| compound | space group | functional | direct optical absorption coefficient α at λ = 589 nm [per μm] |
|---|---|---|---|
| LiCa3P2H | Pnma | ML-r2SCAN shifted to the HSE06 gap | 0 |
| Ni3TiSn2(VO4)6 | R3 | ML-r2SCAN+U shifted to the HSE06 gap | 0 |
| SrSnGeF6 | P-1 | ML-r2SCAN+U shifted to the HSE06 gap | 0 |
| ZnPtTeO6 | P42nm | ML-r2SCAN shifted to the HSE06 gap | 0 |
| BaW(BO3)2 | R-3c | ML-r2SCAN shifted to the HSE06 gap | 0 |
| LaGeSe3 | P21/c | ML-r2SCAN shifted to the HSE06 gap | 0 |
| Sb4MnS7 | C2/m | ML-r2SCAN shifted to the HSE06 gap | 16 |
| silver aluminum telluride (AgAlTe2) | Pmn21 | ML-r2SCAN+rVV10 shifted to the HSE06 gap | 6 |
| C5H5AgN2Lu2 | P21/c | ML-r2SCAN+rVV10 shifted to the HSE06 gap | 0 |
| HfAlTlGe3Mo3Se18 | Cmcm | ML-r2SCAN+rVV10 shifted to the HSE06 gap | 5 |
| Na24Er7SbBr48 | P-1 | ML-r2SCAN+rVV10 shifted to the HSE06 gap | 0 |
| LiAgAu2Ti2O6 | Ama2 | ML-r2SCAN shifted to the HSE06 gap | 0 |
| ordered PbSe0.75S0.25 | R32 | ML-r2SCAN+rVV10 shifted to the HSE06 gap | 18 |
| RbCa2AlO4 | I-42m | ML-r2SCAN shifted to the HSE06 gap | 0 |
| RbI3O8 | P-4 | ML-r2SCAN shifted to the HSE06 gap | 0 |
| hafnium vanadium oxide (HfV2O6) | Pbcn | ML-r2SCAN shifted to the HSE06 gap | 0 |
| Tl2SbO4 | P4122 | ML-r2SCAN shifted to the HSE06 gap | 0 |
| C6H2O2Br4 | P21/c | ML-r2SCAN+rVV10 shifted to the HSE06 gap | 0 |
| SbHTeSe | R3m | ML-r2SCAN+rVV10 shifted to the HSE06 gap | 8 |
| cesium sodium palladium iodide (Cs2NaPdI6) | P-1 | ML-r2SCAN+rVV10 shifted to the HSE06 gap | 28 |
| BaRaY3C3O12F | P63/m | ML-r2SCAN shifted to the HSE06 gap | 0 |
| lithium calcium chromium hydride (LiCaCrH6) | P-31c | ML-r2SCAN shifted to the HSE06 gap | 0 |
| GaAsOSe3 | P1 | ML-r2SCAN shifted to the HSE06 gap | 0 |
| potassium sodium indium chloride (KNaIn2Cl8) | I-4 | ML-r2SCAN+rVV10 shifted to the HSE06 gap | 0 |
| rubidium thallium bismuth iodide (RbTlBi2I8) | R-3m | ML-r2SCAN+rVV10 shifted to the HSE06 gap | 0 |
| SrClF | P4/nmm | ML-r2SCAN shifted to the HSE06 gap | 0 |
| rubidium potassium cobalt chloride (RbKCoCl4) | P21 | ML-r2SCAN+U shifted to the HSE06 gap | 0 |
| CsRbGeTeS2 | C2/m | ML-r2SCAN+rVV10 shifted to the HSE06 gap | 0 |
| sodium yttrium cerium selenide (Na2YCeSe4) | P2/m | ML-r2SCAN shifted to the HSE06 gap | 0 |
| barium zirconium oxide (Ba2ZrO4) | Pbam | ML-r2SCAN shifted to the HSE06 gap | 0 |
| zirconium manganese fluoride (Zr2MnF8) | P21/c | ML-r2SCAN shifted to the HSE06 gap | 0 |
| RbV2O4(IO3)3 | Ima2 | ML-r2SCAN shifted to the HSE06 gap | 0 |